PtIn6Ti2O9 (Fm-3m), missing O atom
functional: ML-DD-RSH-CAM
remark: further charges may be stable
(0/+1) defect level above the top of the valence band: 2.07 eV

Ba2SiO4 (P21/c), native O interstitial
functional: ML-DD-RSH-CAM
remark: further charges may be stable
(0/+1) defect level above the top of the valence band: 2.06 eV

CaBi6V4O20 (P-1), Pm on Ca's site
functional: ML-HSE06 hybrid DFT
remark: further charges may be stable; 4f levels left out
(0/+1) defect level above the top of the valence band: 3.07 eV

Ba2Sr2Si3GeP8 (P21), As on Si's site
functional: ML-HSE06 hybrid DFT
remark: further charges may be stable
(0/+1) defect level above the top of the valence band: 1.14 eV

BiSi2Se6 (P-1), Br on Se's site
functional: ML-HSE06 hybrid DFT
remark: further charges may be stable
(0/+1) defect level above the top of the valence band: 1.56 eV

Mg2CaWO6 (P21/c), F at the O position
functional: ML-r2SCAN with HSE06 band edges
remark: further charges may be stable
(0/+1) defect level above the top of the valence band: 3.84 eV

MgSc2Se4 (Fd-3m), Ba on Sc's site
functional: ML-DD-RSH-CAM
remark: further charges may be stable
(0/+1) defect level above the top of the valence band: 0.30 eV

SrIn2O4 (Fd-3m), native In interstitial
functional: ML-DD-RSH-CAM
remark: further charges may be stable
(0/+1) defect level above the top of the valence band: 4.69 eV

GaAlP2 (R3m), Si at the Al position
functional: ML-DD-RSH-CAM
remark: further charges may be stable
(0/+1) defect level above the top of the valence band: 2.35 eV

Bi3InSn2Se8 (C2/m), H in an interstitial position
functional: ML-HSE06 hybrid DFT
remark: further charges may be stable
(0/+1) defect level above the top of the valence band: 0.65 eV

Cu4SnP10 (R3m), S at the P position
functional: ML-DD-RSH-CAM
remark: further charges may be stable
(0/+1) defect level above the top of the valence band: 1.00 eV

Li8N2Te (I41md), Cu at the Li position
functional: ML-HSE06 hybrid DFT
remark: further charges may be stable
(0/+1) defect level above the top of the valence band: 0.68 eV

MgCdSeS (P21), native Cd interstitial
functional: ML-r2SCAN+rVV10 with HSE06 band edges
remark: further charges may be stable
(0/+1) defect level above the top of the valence band: 2.35 eV

GaAs (F-43m), Si on Ga's site
functional: ML-r2SCAN with HSE06 band edges
remark: further charges may be stable
(0/+1) defect level above the top of the valence band: 1.35 eV

Sr2ZrTiO6 (P-3m1), Nb at the Zr position
functional: ML-r2SCAN with HSE06 band edges
remark: further charges may be stable
(0/+1) defect level above the top of the valence band: 3.64 eV

BeCdGe2As4 (I-4), missing As atom
functional: ML-HSE06 hybrid DFT
remark: further charges may be stable
(0/+1) defect level above the top of the valence band: 0.09 eV

BaSr2MgSi2O8 (P-3m1), N at the O position
functional: ML-r2SCAN with HSE06 band edges
remark: further charges may be stable
(0/+1) defect level above the top of the valence band: 1.26 eV

CaZnSi2O6 (C2/c), Cu at the O position
functional: ML-DD-RSH-CAM
remark: further charges may be stable
(0/+1) defect level above the top of the valence band: 5.47 eV

ZnInAlO4 (Cmcm), Fe on Zn's site
functional: ML-HSE06 hybrid DFT
remark: further charges may be stable
(0/+1) defect level above the top of the valence band: 2.11 eV

BaHgSe2 (P-4m2), Se-on-Hg antisite defect
functional: ML-HSE06 hybrid DFT
remark: further charges may be stable
(0/+1) defect level above the top of the valence band: 0.42 eV

Ca4P6O19 (P-1), P-on-Ca antisite defect
functional: ML-DD-RSH-CAM
remark: further charges may be stable
(0/+1) defect level above the top of the valence band: 6.20 eV

Li8PtO6 (R-3), native Pt interstitial
functional: ML-r2SCAN with HSE06 band edges
remark: further charges may be stable
(0/+1) defect level above the top of the valence band: 2.34 eV

Ge5Sb2Te5 (P3m1), Te on Ge's site
functional: ML-r2SCAN+rVV10 with HSE06 band edges
remark: further charges may be stable
(0/+1) defect level above the top of the valence band: 0.15 eV

SrSiN2 (Pbca), missing N atom
functional: ML-DD-RSH-CAM
remark: further charges may be stable
(0/+1) defect level above the top of the valence band: 3.75 eV

Ag7ZnGa7ReTe4S12 (P1), La on Zn's site
functional: ML-r2SCAN with HSE06 band edges
remark: further charges may be stable
(0/+1) defect level above the top of the valence band: 1.28 eV

Ca4Ta2O9 (P21/c), Er at the Ca position
functional: ML-DD-RSH-CAM
remark: further charges may be stable; 4f levels left out
(0/+1) defect level above the top of the valence band: 6.20 eV

Al2Sn(BO3)2F2 (I41/amd), S on F's site
functional: ML-HSE06 hybrid DFT
remark: further charges may be stable
(0/+1) defect level above the top of the valence band: 1.23 eV

AgZnPS4 (Pna21), Fe on Zn's site
functional: ML-r2SCAN with HSE06 band edges
remark: further charges may be stable
(0/+1) defect level above the top of the valence band: 0.56 eV

SiS2 (P21/c), Sb on Si's site
functional: ML-r2SCAN+rVV10 with HSE06 band edges
remark: further charges may be stable
(0/+1) defect level above the top of the valence band: 1.77 eV

PaCoGe (F-43m), Ge-on-Pa antisite defect
functional: ML-HSE06 hybrid DFT
remark: further charges may be stable
(0/+1) defect level above the top of the valence band: 0.37 eV

LiBeN (P21/c), Cu at the Li position
functional: ML-HSE06 hybrid DFT
remark: further charges may be stable
(0/+1) defect level above the top of the valence band: 0.86 eV

Al2MgPbS6 (P21/c), Pb-on-Al antisite defect
functional: ML-HSE06 hybrid DFT
remark: further charges may be stable
(0/+1) defect level above the top of the valence band: 0.81 eV